Estimates from a network trained on simulations for possibly hypothetical materials (not calculations)

[ML-r2SCAN] K10TaAsS8I4(101) surface (Imm2): surface energy = 0.19 J/m²
[ML-r2SCAN+U] Sr5V2O10(100) surface (P2_1/c): surface energy = 0.64 J/m²
[ML-r2SCAN+rVV10] CdAg5(10-10) surface (P6/mmm): surface energy = 1.10 J/m²
[ML-r2SCAN+rVV10] CsSc3O5(001) surface (P2_1/m): surface energy = 0.44 J/m²
[ML-r2SCAN] AgBeGaS3(130) surface (C222_1): surface energy = 0.51 J/m²
[ML-r2SCAN] Gd3Ni7P2(0001) surface (P6_3/mmc): surface energy = 1.58 J/m²
[ML-r2SCAN] Ga2Mg (Pnma), (013) surface: surface energy = 0.61 J/m²
[ML-r2SCAN+rVV10] Sr2MnZn(0001) surface (R3m): surface energy = 0.36 J/m²
[ML-r2SCAN] TiO2(10-1) surface (C2): surface energy = 0.79 J/m²
[ML-r2SCAN] Y2Pd3ZnGe4(001) surface (P-4m2): surface energy = 1.28 J/m²
[ML-r2SCAN] Nb10AlGaC4 (Immm), (001) surface: surface energy = 2.30 J/m²
[ML-r2SCAN] LiSi3(111) surface (P4/mmm): surface energy = 0.70 J/m²
[ML-r2SCAN] AuCu3N(100) surface (Pm-3m): surface energy = 1.21 J/m²
[ML-r2SCAN+rVV10] MnTi2O6(100) surface (Pbcn): surface energy = 1.47 J/m²
[ML-r2SCAN] ZrNi4Ag (F-43m), (210) surface: surface energy = 2.33 J/m²
[ML-r2SCAN] Ti4WBi2 (I4/mcm), (001) surface: surface energy = 0.88 J/m²